Surrogate-model predictions for known or invented materials:

ML-r²SCAN run on CsLiHgS2 [I-4m2] finished: clamped-ion permittivity ε∞ computed with the r2SCAN functional = 5.1